crystal  space group  theory  predicted minimum direct band gap with spin-orbit coupling [eV]
Na2Ag2ThTe4  C2/m  ML-hybrid DFT (HSE06)  1.24
(NH3OH)2C4O4N10·H2O  P-1  ML-hybrid DFT (HSE06)  3.33
RbSrI2Br  Cmcm  ML-r²SCAN+rVV10  4.12
Ba4ZrW2O12  R-3m  ML-hybrid DFT (HSE06)  4.13
Y3IrO6  R-3  ML-hybrid DFT (HSE06)  3.65
Ca3WN4  Pmn21  ML-hybrid DFT (HSE06)  3.93
C13H9Cu2ClN4  P21/m  ML-r²SCAN+rVV10  1.31
CsAgCeCl6  P-31c  ML-hybrid DFT (HSE06)  1.99
KSb(SeO4)2  R32  ML-hybrid DFT (HSE06)  4.45
PaO2At  Cmcm  ML-hybrid DFT (HSE06)  1.46
Bi2OSe2  Cmc21  ML-hybrid DFT (HSE06)  1.02
Ag2TiTe2  C2/c  ML-hybrid DFT (HSE06)  0.79
ZnIn4(NH3)6S7  P-1  ML-hybrid DFT (HSE06)  3.19
Cs2SnTe3O12  R-3m  ML-DFT (r2SCAN)  1.82
Cd6TiO8  Fm-3m  ML-hybrid DFT (HSE06)  2.18
Ba4Te3S  Pmmm  ML-hybrid DFT (HSE06)  2.08